Estimated by a model fitted to DFT

{"formula": "monoclinic HfO2", "sg": "P21/c", "case": "Li on the Hf sublattice as a nearest neighbour of Al on the Hf sublattice", "xc": "ML-estimated HSE06", "remark": "shallow levels aren't counted", "location of ε(0/-1) above the valence band edge [eV]": 1.16}
{"formula": "3C-SiC", "case": "1NN complex of a single B atom replacing Si with Be on the C sublattice", "xc": "ML-HSE06", "remark": "shallow levels aren't counted", "location of ε(0/-1) above the valence band edge [eV]": 1.05}
{"formula": "beta-Si3N4", "case": "1NN complex of a single Si vacancy with Re at a site normally held by Si", "xc": "ML-estimated HSE06", "remark": "shallow levels aren't counted", "transition level above valence band (-2/-3) [eV]": 3.17}
{"formula": "θ-Al2O3", "case": "single Sr atom replacing Al and the Mg-on-Al substitution side by side", "xc": "ML-estimated HSE06", "remark": "shallow levels aren't counted", "+1/0 level relative to the VBM [eV]": 0.62}
{"formula": "2H-AlN", "case": "single Si atom replacing N in the first coordination shell of In at a site normally held by Al", "xc": "estimated HSE06", "remark": "shallow levels aren't counted", "energy of the +2/+1 transition above the valence band top [eV]": 1.34}
{"formula": "bixbyite Y2O3", "case": "Al on Y's site next to Mg on Y's site", "xc": "ML-predicted HSE06", "remark": "shallow levels aren't counted", "ε(+1/0) above the valence band maximum [eV]": 1.17}
{"formula": "monoclinic ZrO2", "case": "Ba_Zr-Si_O pair", "xc": "ML-estimated HSE06", "remark": "shallow levels aren't counted", "energy of the +2/0 transition above the valence band top [eV]": 3.3}
{"formula": "wurtzite GaN", "case": "Cu substituting for Ga and one F atom in place of a host N atom side by side", "xc": "surrogate HSE06", "remark": "shallow levels aren't counted", "transition level above valence band (+1/0) [eV]": 0.72}